# Values estimated by a neural network (not first-principles results)

[ML-r2SCAN+rVV10] single-layer arsenene in contact with Pt(110): rigid work of separation = 2.74 J/m^2